A machine-learned model estimated all of the following values to approximate the stated functional; they are not calculations or measurements. Some random noise has been added.

For a system consisting of a pair of adjacent defects in SiGe comprising the Zn-on-Si substitution and the Ru interstitial, the surrogate HSE06 defect binding energy (pair and separate parts all uncharged, positive means bound) is about 1.64 eV.
The surrogate HSE06 value of the binding energy (drop in energy from two distant neutral defects to one neutral pair) for one Cr atom in place of a host Si atom immediately neighbouring N at a site normally held by Si in SiGe is about 1.4 eV.
We report the surrogate HSE06 neutral-pair binding energy (positive when the pair is more stable than its separate neutral parts) for S at a site normally held by Si directly beside Ge on the Si sublattice in Si as 0.4 eV.
Property: pair dissociation energy (energy needed to split the neutral pair into isolated neutral defects); system: the first-neighbour pair formed by Li on the Ge sublattice and interstitial Cu in SiGe, ordered as zinc blende (the real alloy is random); surrogate HSE06 value: 3.1 eV.
The value we adopt for the surrogate HSE06 binding energy (neutral pair relative to its separate neutral parts, positive if bound) of Te on a host lattice site next to the Zr interstitial in germanium is 1.0 eV.
Our surrogate HSE06 estimate of the interstitial detachment energy (cost of moving the added interstitial far from the cluster, all species neutral) for an interstitial Cr atom attached to the dopant-decorated vacancy Te3V in Si (Fd-3m) is 1.42 eV.
Note on one Al atom in an interstitial position bound to a monovacancy with three Si substituted in its first shell in Ge (Fd-3m): attachment energy (one extra neutral interstitial joining a neutral cluster, positive if bound) with surrogate HSE06 is 6.11 eV.
With exchange and correlation described by surrogate HSE06, the pair binding strength (energy by which the neutral pair lies below its separate neutral constituents) for the nearest-neighbour configuration of Al occupying one Ge site and the O_i defect in SiGe (F-43m) is 1.4 eV.
With exchange and correlation described by surrogate HSE06, the association energy (energy released on pairing, with all species neutral) for interstitial Fe adjacent to one Co atom in an interstitial position in silicon is about 1.16 eV.
The trapping energy (energy released when the neutral cluster binds one more neutral interstitial) that surrogate HSE06 assigns to the defect in Ge (Fd-3m) made by adding the N interstitial to a vacancy decorated with three N on adjacent substitutional sites is about 1.87 eV.
Surrogate HSE06 pairwise binding energy for the nearest-neighbour configuration of one Li atom in place of a host Ge atom and interstitial Au in germanium (remark: all defects neutral): 2.6 eV.
Going by surrogate HSE06, the neutral-pair binding energy (positive when the pair is more stable than its separate neutral parts) for the nearest-neighbour configuration of the Ti-on-Si substitution and Al at an interstitial site in silicon should be 1.6 eV.
Within surrogate HSE06, the binding energy (energy released when two neutral defects form a neutral pair) for one Nb atom in an interstitial position as a nearest neighbour of one Pd atom in an interstitial position in SiGe (F-43m) comes to 1.0 eV.
Within surrogate HSE06, the pair binding strength (energy by which the neutral pair lies below its separate neutral constituents) for Bi on the Si sublattice paired with the Co_i defect at nearest-neighbour distance in SiGe, ordered as zinc blende (the real alloy is random) comes to 0.3 eV.
The short answer is that the surrogate HSE06 incremental binding energy (separate cluster and interstitial minus the combined complex, all neutral) for a vacancy whose nearest neighbours include four Be in Ge (Fd-3m) with one O atom in an interstitial position attached is 3.8 eV.
In the case of the Ti interstitial bound to a single P3V defect in silicon, the neutral-interstitial binding energy from surrogate HSE06 is 2.6 eV.
